# Output of a DFT surrogate for materials that may not exist

ML-r2SCAN run on tetragonal Tc₂NiAg₂SbO₉ [P4̄m2, no. 115] finished: Drude plasma energy ħΩ_p = 1.58 eV
ML-r2SCAN run on tetragonal La₂Pt₄Ge₃Ag [P4̄m2, no. 115] finished: estimated band gap Eg = 0.00 eV